Values estimated by a neural network for known or invented materials (not calculations):

La$_2$SrTe$_5$Zn (I4/mcm), strontium–lanthanum anti-site defect pair, charge: 0 by ML-DFT-r2SCAN → energy to exchange two nearby atoms 0.58 eV
FeAs2O6 (P-31m), As and Fe on each other's sites, charge: 0 by ML-r2SCAN+U → energy to exchange two nearby atoms 3.35 eV